Crystal  Theory  γ_int [J/m2]
RhSi on 3C-SiC(110)  ML-DFT (r2SCAN)  2.18
Ti3Ga on CdZnTe2(001)  ML-DFT (r2SCAN)  0.39
LaPd5 deposited on BP(001)  ML-DFT (r2SCAN)  0.32
IrSn2 deposited on H-terminated diamond(111)  ML-DFT (r2SCAN)  -0.09
Ta2Se deposited on AlN(0001)  ML-DFT (r2SCAN)  1.54
IrTe2 deposited on ZnS(110)  ML-DFT (r2SCAN)  0.95
Nb3In on GaN(000-1)  ML-DFT (r2SCAN)  0.27
VIr3 deposited on Si(100), with segregated Y  ML-DFT (r2SCAN)  -0.42
RuSb on AlGaSb2(001)  ML-DFT (r2SCAN)  0.50
Gd deposited on diamond(111)  ML-DFT (r2SCAN)  1.81
Al on diamond(110)  ML-DFT (r2SCAN)  3.21
Pt2Si deposited on CdTe(110)  ML-DFT (r2SCAN)  0.98